Crystal & Symmetry & Case & Functional & Defect formation energy [eV] \\
\hline
Sr3GeO & C2/c & neutral missing Ge atom (VGe), Ge-rich & ML-r2SCAN+rVV10 & 3.09 \\
Bi9Te2 & Cmc21 & neutral missing Bi atom (VBi), Bi-rich & ML-r2SCAN & 0.14 \\